| formula | theory | remark | metal gate effective work function [eV] |
|---|---|---|---|
| largely disordered Tc3Sr gate electrode on HfO2 | ML-DFT-r2SCAN | a learned potential made the glass; this method failed a lab check | 3.4 |
| Sb3Ru gate electrode on SiO2 | ML-DFT-r2SCAN | a learned potential made the glass; this method failed a lab check | 4.5 |
| Nb3Be on amorphous Al2O3 | ML-DFT-r2SCAN | a learned potential made the glass; this method failed a lab check | 3.9 |
| Sr3Pd gate electrode on Al2O3, with 7 O/nm² at the interface | ML-DFT-r2SCAN | a learned potential made the glass; this method failed a lab check | 3.4 |
| ZnSi gate electrode on SiO2 | ML-DFT-r2SCAN | a learned potential made the glass; this method failed a lab check | 4.1 |
| crystalline Hf3Ni gate electrode on HfO2, with 4.5 O/nm² at the interface | ML-DFT-r2SCAN | a learned potential made the glass; this method failed a lab check | 3.6 |
| Be3Nb gate electrode on HfSiO4 | ML-DFT-r2SCAN | a learned potential made the glass; this method failed a lab check | 4.0 |
| Hf3Al on amorphous HfO2 with 7 O/nm² between them | ML-DFT-r2SCAN | a learned potential made the glass; this method failed a lab check | 3.5 |
| crystalline CuNb gate electrode on HfO2 | ML-DFT-r2SCAN | a learned potential made the glass; this method failed a lab check | 3.9 |
| BeRu gate electrode on HfSiO4 | ML-DFT-r2SCAN | a learned potential made the glass; this method failed a lab check | 4.4 |
| crystalline Ti3Nb gate electrode on Al2O3, with 2 O/nm² at the interface | ML-DFT-r2SCAN | a learned potential made the glass; this method failed a lab check | 3.7 |
| Ni3Si gate electrode on ZrO2 | ML-DFT-r2SCAN | a learned potential made the glass; this method failed a lab check | 4.3 |